# Values estimated by a neural network for real and hypothetical materials (not simulated directly)

ML-r2SCAN predicts that TiPtCuIn (F4̄3m) has a longitudinal elastic wave velocity (v_l) of 4.31 km s⁻¹.